Approximate values: calculated results with some random noise added.

Q: What is the approximate r²SCAN activation energy of diffusion for the Ni–vacancy pair moving on the Ag sublattice in Ag (Fm-3m, No. 225, fcc)? A: about 1.76 eV.
Our approximate r²SCAN estimate of the activation energy of diffusion for the Al–vacancy pair moving on the Nb sublattice in Nb (Im-3m, No. 229, bcc) is about 3.5 eV.
The activation energy of diffusion obtained with approximate r²SCAN for Cr migration by the vacancy mechanism in Mo (Im-3m, bcc, on Mo's site, paired with a vacancy of Mo) is 4.03 eV.
We report the approximate r²SCAN activation energy of diffusion for the Ru–vacancy pair moving on the Ta sublattice in Ta (Im-3m, No. 229, bcc) as about 4.54 eV.
What does approximate r²SCAN give for the activation energy of diffusion of Ta migration by the vacancy mechanism in Rh (Fm-3m, fcc, on Rh's site, paired with a vacancy of Rh)? about 3.9 eV.
Using approximate r²SCAN, we find that the activation energy of diffusion for the Si–vacancy pair moving on the W sublattice in W (Im-3m, No. 229, bcc) is 5.27 eV.
Note that the approximate r²SCAN activation energy of diffusion for the Au–vacancy pair moving on the Pt sublattice in Pt (Fm-3m, No. 225, fcc) is about 2.19 eV.
With approximate r²SCAN, the activation energy of diffusion for Al migration by the vacancy mechanism in Mo (Im-3m, bcc, on Mo's site, paired with a vacancy of Mo) is about 4.18 eV.
With approximate r²SCAN, the activation energy of diffusion for the vanadium–vacancy pair moving on the Au sublattice in Au (Fm-3m, No. 225, fcc) is 1.7 eV.
For the activation energy of diffusion for vanadium migration by the vacancy mechanism in Ta (Im-3m, bcc, on Ta's site, paired with a vacancy of Ta), the approximate r²SCAN value is about 3.8 eV.
Result for the Si–vacancy pair moving on the Ta sublattice in Ta (Im-3m, No. 229, bcc), approximate r²SCAN level, activation energy of diffusion: 2.97 eV.
For reference, the approximate r²SCAN activation energy of diffusion for the Zn–vacancy pair moving on the Ag sublattice in Ag (Fm-3m, No. 225, fcc) is about 1.10 eV.
The predicted activation energy of diffusion for Ag migration by the vacancy mechanism in Ti (P63/mmc, hcp, on Ti's site, paired with a vacancy of Ti), using approximate r²SCAN, is about 2.65 eV.
The activation energy of diffusion for Ge migration by the vacancy mechanism in Al (Fm-3m, fcc, on Al's site, paired with a vacancy of Al), according to approximate r²SCAN, is 0.72 eV.
Evaluating the activation energy of diffusion for the Ga–vacancy pair moving on the Mo sublattice in Mo (Im-3m, No. 229, bcc) with approximate r²SCAN gives 4.46 eV.
